Wherever a method is named below, the value is a machine-learned estimate of what it would give, not a calculation or measurement. Some random noise has been added.

Within surrogate r2SCAN+rVV10, the work of adhesion (energy per area to part the interface into relaxed surfaces, leaving the impurity where the energy is lower) for the W(110)/Ta2C(01-11) (anti-CdI2 structure) interface after the addition of 10.3 atoms/nm² of H (remark: this method has passed no lab check, and failed one on pairs that react) comes to 3.3 J/m2.
With the surrogate r2SCAN+rVV10 functional, the interfacial work of separation (both surfaces relaxed, impurity retained by the one that binds it more strongly) for the Na(110)/ZrO2(111) (baddeleyite structure) junction incorporating F impurities at 1.2e15 cm⁻² (remark: this method failed a lab check: a work of adhesion's change between two substrates) works out to 1.0 J/m2.
The surrogate HSE06 result for the capture energy (drop in energy on adding one neutral interstitial to the neutral cluster) of an extra vanadium atom between lattice sites held at a complex of one vacancy and one Si on adjoining lattice sites in Ge is about 3.8 eV.
For the Te-on-Ge substitution located at the Ge(110)/ZrGe2 (C49) boundary (remark: an idealized interface), surrogate r2SCAN gives the interface segregation energy as -2.3 eV.
The predicted relaxed work of separation (cost per unit area of detaching the film, with the impurity on the more favourable face) for Ir(111)/Ti-ended Mn5Si3-type Ti5Si3(10-11) with a sheet density of 1.1e15 S atoms per cm² between film and substrate (remark: not checked against measurements), using surrogate r2SCAN, is about 1.1 J/m2.
